Compound & Symmetry & Case & Functional & Result \\
\hline
LaEu6GaRu4O18 & Cm & (001) surface & ML-DFT-r2SCAN & direction-averaged surface stress (tensile positive) 0.7 N/m \\
PtSiO & No. 74 & - & ML-DFT-r2SCAN & maximum ω$_{LO}$(Γ) 893 cm⁻¹ \\